Output of a DFT surrogate:

compound & space group & system & theory & result \\
\hline
CuMnGaS$_4$ & #91 & temperature: 300 & ML-r²SCAN & mean lattice thermal conductivity with one isotope of each element at 300 K by the Boltzmann equation in r2SCAN 6.6 W/(m K) \\
BaBeGeO$_4$ & #173 & T = 300 K & ML-r²SCAN & isotopically pure lattice thermal conductivity 2.11 W/(m K) \\
Ba$_2$CdAsP & #36 & T = 300 K & ML-r²SCAN+rVV10 & isotopically pure lattice thermal conductivity 1.81 W/(m K) \\
CoGaMoO$_6$ & #102 & T = 300 K & ML-r²SCAN+U & isotopically pure lattice thermal conductivity 11.2 W/(m K) \\
Sr$_3$LaTi$_2$W$_2$O$_{12}$ & #1 & T = 300 K & ML-r²SCAN+U & isotopically pure lattice thermal conductivity 3.8 W/(m K) \\
Be$_2$SiSn$_2$Te$_2$S$_{12}$ & #12 & - & ML-r²SCAN+rVV10 & mean lattice thermal conductivity with one isotope of each element at 300 K by the Boltzmann equation in r2SCAN 2.30 W/(m K) \\
Y3In5O12 & Ia-3d & at 300 K & ML-r²SCAN & isotopically pure lattice thermal conductivity 2.07 W/(m K) \\
SrLaMgTaO$_6$ & #4 & T = 300 K & ML-r²SCAN & isotopically pure lattice thermal conductivity 3.6 W/(m K) \\
K$_4$OsO$_6$ & #167 & T = 300 K & ML-r²SCAN+U & isotopically pure lattice thermal conductivity 1.21 W/(m K) \\
Ba$_2$AlNbO$_6$ & #225 & T = 300 K & ML-r²SCAN & isotopically pure lattice thermal conductivity 8.9 W/(m K) \\
ordered MnSe$_{0.75}$S$_{0.25}$ & #8 & temperature: 300 & ML-r²SCAN+rVV10 & mean lattice thermal conductivity with one isotope of each element at 300 K by the Boltzmann equation in r2SCAN 5.7 W/(m K) \\
ZrVO$_4$ & #13 & T = 300 K & ML-r²SCAN+U & isotopically pure lattice thermal conductivity 9.0 W/(m K) \\
RbTiIn$_2$Hg$_2$O$_7$ & #1 & - & ML-r²SCAN & mean lattice thermal conductivity with one isotope of each element at 300 K by the Boltzmann equation in r2SCAN 2.35 W/(m K) \\
CuBeGePN$_4$ & #82 & T = 300 K & ML-r²SCAN & isotopically pure lattice thermal conductivity 32.1 W/(m K) \\
ordered Zn$_{1.5}$Hg$_{1.5}$Sb$_8$Te$_{12}$ & #115 & T = 300 K & ML-r²SCAN+rVV10 & isotopically pure lattice thermal conductivity 0.64 W/(m K) \\
Y$_2$S$_3$ & #11 & - & ML-r²SCAN & mean lattice thermal conductivity with one isotope of each element at 300 K by the Boltzmann equation in r2SCAN 3.2 W/(m K) \\
ordered CaSnAs$_{1.5}$P$_{0.5}$ & #5 & T = 300 K & ML-r²SCAN & isotopically pure lattice thermal conductivity 1.10 W/(m K) \\
CdZnSeTe & R3m & at 300 K & ML-r²SCAN & isotopically pure lattice thermal conductivity 6.2 W/(m K) \\
Ba2SnO4 & P42/ncm & at 300 K & ML-r²SCAN & isotopically pure lattice thermal conductivity 3.5 W/(m K) \\
Sr2CuZn2N3 & P63/mmc & at 300 K & ML-r²SCAN & isotopically pure lattice thermal conductivity 7.3 W/(m K) \\
RbAuTe$_7$P$_2$ & #6 & - & ML-r²SCAN & mean lattice thermal conductivity with one isotope of each element at 300 K by the Boltzmann equation in r2SCAN 0.39 W/(m K) \\
ordered In$_{1.5}$Al$_{0.5}$S$_3$ & #36 & - & ML-r²SCAN+rVV10 & mean lattice thermal conductivity with one isotope of each element at 300 K by the Boltzmann equation in r2SCAN 1.88 W/(m K) \\
CaSn(CO$_3$)$_2$ & #148 & T = 300 K & ML-r²SCAN & isotopically pure lattice thermal conductivity 1.99 W/(m K) \\
CsSbAsPPbO$_7$ & #2 & temperature: 300 & ML-r²SCAN+rVV10 & mean lattice thermal conductivity with one isotope of each element at 300 K by the Boltzmann equation in r2SCAN 0.69 W/(m K) \\